# ML estimates for real and hypothetical materials

ML-r²SCAN run on Sc3GaO6 (space group P2_1/c) finished: hole density of states mass = 3.6 m_e
ML-r²SCAN run on CdCo3S8 (space group P6_3/mmc) finished: size of the spin polarisation at Fermi level = 67 %
ML-r²SCAN run on RbMnS4 (space group Pnma) finished: vibrational free energy (1000 K) = -403 meV/atom
ML-r²SCAN run on Sc4GaTe3 (space group I4/mmm) finished: reflectance (650 nm) = 41 %
ML-r²SCAN run on W7Zr8ReO32 (space group I-42m) finished: largest atomic moment = 1.2 μB
ML-r²SCAN run on Zn2Ni3Sn10Ru9 (space group P1) finished: resistivity times mean free path along worst axis = 69 ×10⁻¹⁶ Ω m²
ML-r²SCAN with HSE06 band edges run on MnAlSi (space group I4mm), Nb(Si) (remark: further charges may be stable) finished: transition level below conduction band (+1/0) = 0.8 eV
ML-r²SCAN+U run on NiCoCdF6 (space group P42nm), at 300 K finished: lattice thermal conductivity (c) = 5 W/(m K)
ML-r²SCAN run on BaCu (space group Cmcm), V(Ba)⁰, Ba-rich limit finished: unrelaxed formation energy = 2.0 eV
ML-r²SCAN run on V8Zn9In3Bi2Ru10 (space group Pmm2) finished: interband ε2 (1 eV) = 34
ML-r²SCAN run on Y16Ni7Ge8Pt (space group P-3m1) finished: daylight through a 10 nm film = 29 %
ML-r²SCAN+rVV10 shifted to the HSE06 gap run on Al8BC6N (space group P3m1) finished: onset of direct absorption at 1 per μm = 3.1 eV
ML-r²SCAN run on MgOs3B4 (space group Cmcm) finished: estimated band gap with spin-orbit coupling = 0.0 eV
ML-r²SCAN run on SrMgCo2Ge2 (space group P4mm) finished: reflectance (dip in reflectance) = 35 %
ML-r²SCAN + SOC run on Sr3USe6 (space group R-3c) finished: r2SCAN gap with the coupling = 0.6 eV
ML-r²SCAN run on MgGe2NbO7 (space group C2), at 300 kelvin finished: lattice thermal conductivity (c) = 2.5 W/(m K)